# Output of a DFT surrogate for real and hypothetical materials (not first-principles results)

When S on Sc's site in Y2ScInS6 in R3 is calculated with ML-HSE06 (remark: further charges may be stable), the ε(+1/0) − Ev is 1.14 eV.
When Pb2Bi2S5 in P3121 is calculated with ML-r2SCAN and r2SCAN+rVV10, the static dielectric constant κ is 81.
We ran ML-r2SCAN on tetragonal SrZnGe2N4 in I-4, no. 82 (300 K) and found that its isotopically pure lattice thermal conductivity is 6.9 W/m·K.
We ran ML-r2SCAN+U+rVV10 on a trigonal RbCu5O3(0001) slab in P-3m1, no. 164 and found that its surface energy per unit area is 0.33 J m-2.